Learned estimates of DFT results for possibly hypothetical materials (not first-principles results):

Task: estimate the ML-r²SCAN result for Pt3LaSi (P4mm, no. 99).
Answer: energy of the lowest plasmon mode 13 eV